Machine-learning estimates, not calculations

With estimated r2SCAN+rVV10, we obtain for AlB₂ (0001) (P6/mmm) on top of LaMg₃ (111) (Fm3̄m) a work of separation of 3.35 J m⁻².
Calculations on Hf₅Ge₃ (101̄1) (P6₃/mcm) on top of Ag (110) (Fm3̄m) with estimated r2SCAN+rVV10 yield a work of separation of 2.53 J m⁻².
With estimated r2SCAN+rVV10, we obtain for P42/nmc Nb4O5(101) on Pmn21 AgCd2GaS4(010) (remark: this method failed a lab check: work of separation) a work of separation of 1.53 J m⁻².
With estimated r2SCAN+rVV10, we obtain for P63/mmc Lu(10-10) on P6/mmm BaAg5(10-10) a work of separation of 2.44 J m⁻².
With estimated r2SCAN+rVV10, we obtain for NiAl (110) (Pm3̄m) on top of Nb₃Se₄ (101̄0) (P6₃/m) a work of separation of 1.42 J m⁻².
Calculations on NbPd₃ (101) (I4/mmm) on top of SnWO₄ (010) (Pnna) with estimated r2SCAN+rVV10 (remark: this method failed a lab check: work of separation) yield a work of separation of 2.81 J m⁻².
Calculations on Ta₂AlC (0001) (P6₃/mmc) on top of CuAlTe₂ (103) (I4̄2d) with estimated r2SCAN+rVV10 (remark: this method failed a lab check: work of separation) yield a work of separation of 2.69 J m⁻².
Calculations on Co (0001) bonded to BaO-terminated BaTiO₃ (001) (cubic perovskite type) with estimated r2SCAN+rVV10 (remark: this method failed a lab check: a work of adhesion's change between two substrates) yield a work of separation of 0.84 J m⁻².
With estimated r2SCAN+rVV10, we obtain for Nb₃Au (100) (Pm3̄n) on top of Ta (110) (Im3̄m) a work of separation of 4.67 J m⁻².
Calculations on LaNi₂ (110) (Fd3̄m) on top of Ni₃P (100) (I4̄) with estimated r2SCAN+rVV10 yield a work of separation of 3.03 J m⁻².
Calculations on Pm-3m BaMoO3(100) on Fd-3m C(100) with estimated r2SCAN+rVV10 (remark: this method failed a lab check: work of separation) yield a work of separation of 3.7 J m⁻².
With estimated r2SCAN+rVV10, we obtain for RuO₂ (100) (P4₂/mnm) on top of BaMg₂P₂ (0001) (P3̄m1) (remark: this method failed a lab check: work of separation) a work of separation of 1.36 J m⁻².
With estimated r2SCAN+rVV10, we obtain for Pm-3m ZrRu(100) on P6/mmm VB2(10-12) a work of separation of 4.68 J m⁻².
With estimated r2SCAN+rVV10, we obtain for KPrTe₂ (101̄4) (R3̄m) on top of ZnGeAs₂ (110) (I4̄2d) a work of separation of 0.47 J m⁻².
With estimated r2SCAN+rVV10, we obtain for ScPt₃ (100) (Pm3̄m) on top of CaZn₂As₂ (101̄1) (P3̄m1) (remark: this method failed a lab check: work of separation) a work of separation of 1.92 J m⁻².
With estimated r2SCAN+rVV10, we obtain for LaTaO₄ (001) (P2₁/c) on top of YNiSb (110) (F4̄3m) a work of separation of 1.31 J m⁻².
Calculations on NdB₃O₆ (101̄) (C2/c) on top of TmOI (001) (P4/nmm) with estimated r2SCAN+rVV10 yield a work of separation of 0.3 J m⁻².
With estimated r2SCAN+rVV10, we obtain for PtCoO₂ (011̄2) (R3̄m) on top of Dy (0001) (P6₃/mmc) a work of separation of 4.22 J m⁻².
Calculations on 4H SiC (0001)A on top of AgScO₂ (0001) (R3̄m) with estimated r2SCAN+rVV10 yield a work of separation of 1.99 J m⁻².
With estimated r2SCAN+rVV10, we obtain for Ba₂Nb₅O₉ (001) (P4/mmm) on top of CuAu₃ (111) (Pm3̄m) a work of separation of 1.63 J m⁻².
Calculations on Fm-3m KI(110) on Fd-3m Lu2Sn2O7(110) with estimated r2SCAN+rVV10 yield a work of separation of 0.47 J m⁻².
Calculations on Bi (011̄2) (R3̄m) on top of CaGeN₂ (110) (I4̄2d) with estimated r2SCAN+rVV10 (remark: this method failed a lab check: work of separation) yield a work of separation of 0.72 J m⁻².
With estimated r2SCAN+rVV10, we obtain for PtSe₂ (0001) (P3̄m1) on top of YSb (100) (Fm3̄m) a work of separation of 0.49 J m⁻².
With estimated r2SCAN+rVV10, we obtain for Fd-3m LiGa(110) on Fd-3m La2Hf2O7(110) (remark: this method failed a lab check: work of separation) a work of separation of 0.8 J m⁻².
With estimated r2SCAN+rVV10, we obtain for ZrW₂ (111) (Fd3̄m) on top of ScNi₂ (111) (Fd3̄m) a work of separation of 5.23 J m⁻².
Calculations on Pnma SrZrO3(010) on I4/mmm Ba2ZrO4(001) with estimated r2SCAN+rVV10 yield a work of separation of 2.67 J m⁻².
Calculations on MoGe₂ (101) (Pnma) on top of BaHI (001) (P4/nmm) with estimated r2SCAN+rVV10 (remark: this method failed a lab check: work of separation) yield a work of separation of 0.49 J m⁻².
With estimated r2SCAN+rVV10, we obtain for PdCoO₂ (0001) (R3̄m) on top of NdB₆ (111) (Pm3̄m) a work of separation of 4.28 J m⁻².
Calculations on LuIr₂ (100) (Fd3̄m) on top of NbIr₃ (100) (Pm3̄m) with estimated r2SCAN+rVV10 yield a work of separation of 5.35 J m⁻².
With estimated r2SCAN+rVV10, we obtain for Nb(110) on MoN(10−11) (δ-MoN structure) (remark: this method has passed no lab check, and failed one on pairs that react) a work of separation of 4.35 J m⁻².
Calculations on CuAu₃ (110) (Pm3̄m) on top of YGa₂ (101̄1) (P6/mmm) with estimated r2SCAN+rVV10 yield a work of separation of 2.7 J m⁻².
With estimated r2SCAN+rVV10, we obtain for K₂PdCl₆ (111) (Fm3̄m) on top of P (010) (Cmce) a work of separation of 0.28 J m⁻².